Within ML-r²SCAN+U, Ni16Ge7Rh2O41 [P2] is found to have a density of states effective mass for electrons of 4.6 m0.
F3 Mn3 P1 S4 [No. 146] was studied in ML-r2SCAN, where its largest longitudinal piezoelectric stress constant equals 0.40 C/m².
Within ML-r²SCAN+SOC, lanthanum hafnium fluoride (LaHf₂F₁₁) [No. 72] is found to have a hole-band spin splitting of 0.00 meV.
Within ML-r2SCAN, the Ca-Pd-Al compound Ca₂Pd₃Al [No. 194] is found to have an ε2^inter(0.5 eV) of 71.
lutetium tungsten oxide (Lu₆WO₁₂) [No. 164] was studied in ML-r2SCAN, where its estimated V(∂Eg^dir/∂V) equals 2.66 eV.
Co2 O8 P2 Sr1 [No. 147] was studied in ML-r²SCAN+U, where its volume dependence of the magnetic moment, ∂ln m/∂ln V equals 0.03.
Na3As6N12Cl [R3m] was studied in ML-r2SCAN, where its atomic volume equals 15.5 Å3/atom.
lanthanum bismuth vanadium oxide (LaBi₃V₄O₁₆) [No. 21] was studied in ML-r2SCAN, where its theoretical density equals 5.92 g/cc.
cobalt molybdenum silicide (Co₆Mo₅Si) [No. 65] was studied in ML-r2SCAN, where its max. phononic bandgap width equals 9 1/cm.
strontium magnesium arsenide (SrMgAs) [No. 12] was studied in ML-r2SCAN, where its glass limit of κ_lat equals 0.587 W/mK.
Within ML-r2SCAN, As1 Ca1 Nb1 O6 [No. 149] is found to have a largest longitudinal piezoelectric modulus d of 3.0 pC/N.
Within ML-r²SCAN+U shifted to the HSE06 gap, As2 F2 Fe1 O8 V1 [No. 2] is found to have an index of refraction at 589 nm of 2.22.
Within ML-HSE06, Fe1 La1 P3 Te1 [No. 191] is found to have an estimated E_gap with SO coupling of 0.10 eV.
B1 Cs1 Ga1 Sb1 [No. 156] was studied in ML-r²SCAN+SOC, where its r2SCAN gap with SOC equals 0.47 eV.
Within ML-r2SCAN, sodium copper gallium oxide (Na₃Cu₂GaO₆) [No. 12] (calculated at 300 K) is found to have a heat-capacity-weighted anharmonic linewidth-to-frequency ratio in percent of 1.50.
Within ML-r2SCAN, Y3Ga12Al [P4/mmm] is found to have an electrical resistivity times electron mean free path (ρ·λ) for transport along the best axis of 12.4 ×10⁻¹⁶ Ω m².